Formula	Symmetry	Case	Method	Remark	Result
Ag2HfF6	P-62m	interstitial H, in the growth that favours it most	ML-r2SCAN with HSE06 band edges	further charges may be stable	formation energy E_f of the defect with charge -1 for a Fermi level at the top of the valence band 6.1 eV
Al5NaSiO11	P1, No. 1	-	ML-r2SCAN+rVV10 and HSE06	-	absolute value of the hydrostatic piezoelectric modulus dh 1.5 pC/N
Gd6O8S	R-3, No. 148	-	ML-r²SCAN	-	F_vib(50 K) 51 meV per atom
K2Hf3O8	P21/m, No. 11	-	ML-r2SCAN + spin-orbit coupling	-	hole-band spin splitting 0.0 meV
TbPS4	P21/c, No. 14	-	ML-r2SCAN+rVV10 shifted to the HSE06 gap	-	Abbe number Vd 17
URh2K2Se6	C2/m, No. 12	-	ML-HSE06	-	R (below Eg) 0.21
RbLaSe2O6	C2/c, No. 15	-	ML-r²SCAN	-	m_pol (holes) 10 m0
ZnK2SiO4	Pc, No. 7	-	ML-r²SCAN	-	optical index n 1.62